Estimates, from a fitted model

Columns: ML-estimated band gap [eV]; ML-estimated Debye temperature θ_D [kelvin]
Pt(IO3)2: 2.01, 231
HgBr1.8I0.2: 3.10, 99.8
GdNiSb: 0.24, 299
PrGe1.35C1.65N5: 3.65, 380
NaIn(VO3)4: 2.56, 370
Pt0.9Ni0.1O2: 1.21, 385
BaNaBiS3: 1.55, 213
MoO2(BrO3)2: 3.37, 243
Mg0.98Sr0.02Cu2O3: 0.97, 456
Tm3InO6: 4.53, 394
CsVCuO4: 1.86, 266
Zn0.1Be0.9Sb2O6: 3.71, 598
Y0.9Ho0.1I3: 3.55, 126
La2FeSb2S7: 0.87, 256
VCl1.98I0.02: 3.34, 242
ZnO0.59S0.41: 2.93, 376
NaVNiO4: 2.20, 487
CsV0.8Cr0.2S3: 1.28, 174
F0.3H1.7: 11.92, 187
Na2Mo2Se2S11: 1.69, 217
CsZn0.2W1.8O6: 3.41, 271
Ca2HfTe4 (No. 65): 0.92, 189
MnGe2S4: 1.85, 252
Dy2.94Pr0.06GaO6: 5.21, 413